Within ML-r²SCAN+rVV10, R-3m Pt2Te3(0001) on Fm-3m Na2O(110), fit 3 is found to have a dipole potential step across the interface of 1.3 eV. cubic MgAl2O4(111) covered by orthorhombic Te2SO7(110) was studied in ML-r²SCAN+rVV10, where its dipole potential step across the interface equals 2.5 eV. Within ML-r²SCAN+rVV10, fcc Cu(111) covered by orthorhombic SiSe2(110) is found to have a dipole potential step across the interface of -1.0 eV. Within ML-r²SCAN+rVV10, tetragonal Si3Ge(112) [diamond structure (110)] covered by Co2Si-type Ni2Ge(101) is found to have a dipole potential step across the interface of 0.1 eV. Within ML-r²SCAN+rVV10, orthorhombic CaBr2(010) covered by face-centered cubic Pt(111) is found to have a dipole potential step across the interface of 0.2 eV. triclinic HfZrO4(001) [baddeleyite (001)] covered by tetragonal BaCu2O2(001) was studied in ML-r²SCAN+rVV10, where its dipole potential step across the interface equals -2.2 eV. P-4m2 Ga2AsP(112) [zincblende (110)] on Pnma CaSnO3(100) was studied in ML-r²SCAN+rVV10, where its dipole potential step across the interface equals 0.8 eV. orthorhombic AlInN2(100) [wurtzite (11-20)] covered by cubic antiperovskite Sr3BiN(110), fit 3 was studied in ML-r²SCAN+rVV10, where its dipole potential step across the interface equals -2.5 eV. bixbyite Dy2O3(110) covered by tetragonal InGaP2(112) [zincblende (110)] was studied in ML-r²SCAN+rVV10, where its dipole potential step across the interface equals 2.2 eV. cubic RuSi(100) covered by M-GdNbO4(010) was studied in ML-r²SCAN+rVV10, where its dipole potential step across the interface equals -0.6 eV. Within ML-r²SCAN+rVV10, cubic BaSnO3(100) covered by hexagonal NaO(10-10) is found to have a dipole potential step across the interface of -1.6 eV. orthorhombic Ag2GeO3(001) covered by orthorhombic AlInN2(010) [wurtzite (10-10)] was studied in ML-r²SCAN+rVV10, where its dipole potential step across the interface equals -0.8 eV. tetragonal GeO2(100) covered by tetragonal Mo2B(211) was studied in ML-r²SCAN+rVV10, where its dipole potential step across the interface equals -1.2 eV. Fm-3m Pt(111) on Cmc21 Si2N2O(100), fit 2 was studied in ML-r²SCAN+rVV10, where its dipole potential step across the interface equals -3.3 eV. Within ML-r²SCAN+rVV10, cubic InP(100) covered by cubic RuS2(100) is found to have a dipole potential step across the interface of 0.0 eV. Within ML-r²SCAN+rVV10, TiO2(100) [P42/mnm] covered by cubic InAs(110), fit 3 is found to have a dipole potential step across the interface of -0.7 eV. R-3m KBiS2(10-11) on F-43m BeSe(110) was studied in ML-r²SCAN+rVV10, where its dipole potential step across the interface equals -1.5 eV. Within ML-r²SCAN+rVV10, chalcopyrite AgInTe2(110) covered by orthorhombic BaCu2S2(100) is found to have a dipole potential step across the interface of -0.4 eV. cubic InP(110) covered by trigonal Tm2O2S(0001) was studied in ML-r²SCAN+rVV10, where its dipole potential step across the interface equals -0.8 eV. Within ML-r²SCAN+rVV10, Fm-3m NaBr(110) on Fm-3m Cs2PbCl6(111) is found to have a dipole potential step across the interface of 0.3 eV. kesterite-type Cu2ZnGeTe4(001) covered by cubic PbTe(100) was studied in ML-r²SCAN+rVV10, where its dipole potential step across the interface equals -0.6 eV. trigonal CaI2(0001) covered by NaCl-type KI(100) was studied in ML-r²SCAN+rVV10, where its dipole potential step across the interface equals 0.1 eV. Within ML-r²SCAN+rVV10, hexagonal MgTe(10-10) covered by tetragonal Sr2ZnN2(001) is found to have a dipole potential step across the interface of -3.0 eV. Within ML-r²SCAN+rVV10, benitoite-type BaTiSi3O9(0001) covered by triclinic HfZrO4(001) [baddeleyite (001)] is found to have a dipole potential step across the interface of -0.2 eV. P-3m1 MgI2(0001) on Aea2 Si2CN4(100) was studied in ML-r²SCAN+rVV10, where its dipole potential step across the interface equals -0.6 eV. monoclinic SrAl4O7(100) covered by trigonal CaI2(0001) was studied in ML-r²SCAN+rVV10, where its dipole potential step across the interface equals 0.0 eV. Within ML-r²SCAN+rVV10, P-3m1 PtS2(0001) on C2/m Lu2Si2O7(110) is found to have a dipole potential step across the interface of -0.2 eV. cubic BaSnO3(100) covered by cubic PbSe(110) was studied in ML-r²SCAN+rVV10, where its dipole potential step across the interface equals 0.3 eV. Within ML-r²SCAN+rVV10, orthorhombic Sb2S3(100) covered by tetragonal Hf2Si(211) is found to have a dipole potential step across the interface of -0.6 eV. monoclinic HfZrO4(102) [ferroelectric hafnia (210)] covered by face-centered cubic Pt(111), fit 3 was studied in ML-r²SCAN+rVV10, where its dipole potential step across the interface equals 1.2 eV. Within ML-r²SCAN+rVV10, tetragonal BaCu2O2(100) covered by cubic perovskite KTaO3(110) is found to have a dipole potential step across the interface of 0.5 eV. Within ML-r²SCAN+rVV10, GaSe(0001) [P63/mmc] covered by bcc Cs(110) is found to have a dipole potential step across the interface of -1.7 eV.